{"formula": "TaTi₃C₃ (110) surface", "sg": "Pm3̄m", "xc": "ML-DFT (r2SCAN)", "surface energy γ [J/m2]": 2.53}
{"formula": "CoPt₂Sb (001) surface", "sg": "I4/mmm", "xc": "ML-DFT (r2SCAN)", "surface energy γ [J/m2]": 0.92}
{"formula": "Mo₃Mg₄P₂O₁₅ (100) surface", "sg": "Pmm2", "xc": "ML-r2SCAN+U+rVV10", "surface energy γ [J/m2]": 1.23}
{"formula": "YTbO₃ (100) surface", "sg": "Pnma", "xc": "ML-DFT (r2SCAN)", "surface energy γ [J/m2]": 1.26}
{"formula": "CaFeSiO5", "sg": "C2/c", "case": "(100) surface", "xc": "ML-DFT (r2SCAN)", "surface energy γ [J/m2]": 0.72}
{"formula": "LiLuO2", "sg": "R-3m", "case": "(10-11) surface", "xc": "ML-DFT (r2SCAN)", "surface energy γ [J/m2]": 1.00}
{"formula": "Sr13Ir2", "sg": "P-1", "case": "(10-1) surface", "xc": "ML-DFT (r2SCAN)", "surface energy γ [J/m2]": 0.36}
{"formula": "LiYSn", "sg": "P42/mnm", "case": "(112) surface", "xc": "ML-DFT (r2SCAN)", "surface energy γ [J/m2]": 1.00}
{"formula": "IrRhPtNiO₆ (112̄0) surface", "sg": "R3", "xc": "ML-DFT (r2SCAN)", "surface energy γ [J/m2]": 1.83}
{"formula": "Zr3PbC", "sg": "Pm-3m", "case": "(211) surface", "xc": "ML-DFT (r2SCAN)", "surface energy γ [J/m2]": 1.54}
{"formula": "Sc₇Ac₈SbO₂₄ (001) surface", "sg": "P1̄", "xc": "ML-DFT (r2SCAN)", "surface energy γ [J/m2]": 1.12}
{"formula": "Al₄ZnTi₅ (022̄1) surface", "sg": "R3c", "xc": "ML-DFT (r2SCAN)", "surface energy γ [J/m2]": 1.90}
{"formula": "GdMgTlTeAu₂ (001) surface", "sg": "P2₁2₁2₁", "xc": "ML-DFT (r2SCAN)", "surface energy γ [J/m2]": 0.54}
{"formula": "Ga₈MoP₇Br₄₈ (010) surface", "sg": "P1̄", "xc": "ML-DFT (r2SCAN)", "surface energy γ [J/m2]": 0.05}
{"formula": "HgPd (403̄) surface", "sg": "Cm", "xc": "ML-DFT (r2SCAN)", "surface energy γ [J/m2]": 0.84}
{"formula": "NiY (211) surface", "sg": "Pm3̄m", "xc": "ML-DFT (r2SCAN)", "surface energy γ [J/m2]": 1.28}